formula & symmetry & case & functional & remark & result \\
\hline
Dy$_2$O$_2$Te(103) [I4/mmm]/GaAs(100) [F$\bar{4}$3m] junction & - & - & ML-r²SCAN+rVV10 with HSE06 band edges & 4f levels left out & valence band lineup (Dy$_2$O$_2$Te measured from GaAs) -0.68 eV \\
scheelite-type CaSeO$_4$ & - & hydrogen in an interstitial position (H$_{i}$) & ML-r²SCAN with HSE06 band edges & further charges may be stable & (+/0) thermodynamic transition level above the valence band edge 3.46 eV \\
Mg$_{0.1875}$Zn$_{0.8125}$O/Al$_{0.4375}$Ga$_{0.5625}$N heterojunction, pseudomorphic on Al$_{0.1875}$Ga$_{0.8125}$N(0001) & - & - & ML-HSE06 + spin-orbit coupling & this method failed a lab check & conduction band lineup (Al$_{0.4375}$Ga$_{0.5625}$N measured from Mg$_{0.1875}$Zn$_{0.8125}$O) 0.63 eV \\
CuZn(110)/LaInO$_3$(010) interface & - & - & ML-r²SCAN+rVV10 & this method failed a lab check & interfacial cleavage energy 2.04 J/m2 \\
NbTl$_3$NiO$_7$ & P6$_4$22 & Tl–Ni antisite pair, charge: 0 & ML-r²SCAN+U & - & E$_f$ (close antisite pair) 1.51 eV \\
Cs$_2$NaYCl$_6$(10$\bar{2}$) slab & P2$_1$/c & - & ML-DFT-r2SCAN & - & surface energy σ 0.22 J/m2 \\
Hg$_2$SnF$_8$ & C2/m & - & ML-DFT-r2SCAN & - & formation energy -2.11 eV per atom \\
BaMoO4 & P21/m & (100) surface & ML-DFT-r2SCAN & - & ionization potential (IP) 6.62 eV \\
Na$_2$TeI$_6$ & P2$_1$/c & calcium-on-sodium substitution (CaNa) & ML-r²SCAN+rVV10 with HSE06 band edges & further charges may be stable & (+/0) thermodynamic transition level above the valence band edge 1.58 eV \\
Mg$_3$CdAg$_{28}$O$_{18}$ & P$\bar{1}$ & iron-on-oxygen substitution (FeO), in the growth that favours it most & ML-r²SCAN with HSE06 band edges & further charges may be stable & ΔH$_f$ (E$_F$ = E$_{VBM}$ + E$_g$/2) 4.22 eV \\
C$_5$H$_{16}$CrN$_2$O$_4$ & P$\bar{1}$ & - & ML-r²SCAN+rVV10 & - & bulk modulus 15.2 GPa \\
film of Au(110) [Fm$\bar{3}$m] on CaSnO$_3$(010) [Pnma] & - & - & ML-r²SCAN+rVV10 with HSE06 band edges & this method failed a lab check & barrier height Φ$_{Bn}$ 1.62 eV \\
AuBO$_3$ & P2$_1$/m & carriers: electrons & ML-HSE06 with spin-orbit coupling where it matters, over all directions & - & electron effective mass 1.30 m0 \\
film of Mg(10$\bar{1}$0) [P6$_3$/mmc] on Bi$_2$TeO$_5$(100) [Aem2] & - & - & ML-r²SCAN+rVV10 with HSE06 band edges & this method failed a lab check & barrier height Φ$_{Bn}$ 0.17 eV \\
melt-quenched amorphous Ge$_{15}$As$_{32}$Se$_{53}$ (at.%) & - & - & an ML model of a learned potential & - & density ρ 4.18 g/cc \\
Nb(100) [Im$\bar{3}$m]/IrSi(010) [Pnma] interface & - & - & ML-r²SCAN+rVV10 & this method failed a lab check & work of separation (WoS) 4.43 J/m2 \\
ZrSi$_2$/AlN(000$\bar{1}$) & - & - & ML-r²SCAN with HSE06 band edges & this method failed a lab check & barrier height Φ$_{Bn}$ 2.37 eV \\
melt-quenched amorphous (Nb$_2$O$_5$)$_{0.292}$(Al$_2$O$_3$)$_{0.246}$(BaO)$_{0.277}$(TiO$_2$)$_{0.185}$ & - & - & ML-r²SCAN with HSE06's shift & a learned potential made the glass; this method failed a lab check & estimated Tauc gap 4.49 eV \\
Ag$_2$TiAl & P4mm & - & ML-DFT-r2SCAN & - & shear elastic modulus 48.9 GPa \\
amorphous W38Cu40N22 & - & - & ML-DFT-r2SCAN & a learned potential made the glass & formation energy per atom 0.18 eV per atom \\
ErAu/Si(100), with Li segregated at the interface & - & - & ML-DFT-r2SCAN & - & interfacial energy σ 0.37 J/m2 \\
NaCl(100) [Fm$\bar{3}$m]/NaLuS$_2$(0001) [R$\bar{3}$m] interface & - & - & ML-r²SCAN+rVV10 & this method failed a lab check & work of separation (WoS) 0.38 J/m2 \\
ScB2 on Si(001), with segregated As & - & - & ML-r²SCAN with HSE06 band edges & this method failed a lab check & barrier height Φ$_{Bn}$ 0.27 eV \\
CaGeO$_3$ & Pnma & calcium self-interstitial (Ca$_{i}$) & ML-DFT-HSE06 & further charges may be stable & (+/0) thermodynamic transition level above the valence band edge 3.86 eV \\
film of crystalline Ir$_3$Ni on SiO$_2$ & - & - & ML-DFT-r2SCAN & a learned potential made the glass; this method failed a lab check & Φ$_m$,eff 5.08 eV \\
AgNbS2 & P63/mmc & - & ML-DFT-r2SCAN & - & formation energy -0.94 eV per atom \\
amorphous Si59Ti41 oxynitride with 17% N & - & - & ML-DFT-HSE06 & a learned potential made the glass & estimated E$_{gap}$ (incl. tail states) 3.29 eV \\
Mn$_4$P$_{41}$ & F$\bar{4}$3m & - & ML-DFT-r2SCAN & - & ω$_p$ 0.64 eV \\
AgMg(110)/Ni$_2$Si(100) interface & - & - & ML-r²SCAN+rVV10 & this method failed a lab check & interfacial cleavage energy 2.54 J/m2 \\
Bi$_{0.5}$La$_{0.5}$GaO$_{3}$–BiGa$_{0.25}$Al$_{0.75}$O$_{3}$ heterointerface (substrate: SrTiO$_{3}$(001)) & - & - & an ML model of a dielectric-dependent hybrid + spin-orbit coupling & this method failed a lab check & conduction band lineup (BiAl$_{0.75}$Ga$_{0.25}$O$_3$ measured from La$_{0.5}$Bi$_{0.5}$GaO$_3$) -1.05 eV \\
Al$_3$RuO$_6$ & R$\bar{3}$c & neutral oxygen vacancy (VO), O-rich & ML-DFT-r2SCAN & - & E$_{form}$ 5.22 eV \\
Pd$_7$Se$_2$(100) [P2$_1$/c]/GaN(11$\bar{2}$0) [P6$_3$mc] interface & - & - & ML-r²SCAN+rVV10 & this method failed a lab check & work of separation (WoS) 1.85 J/m2 \\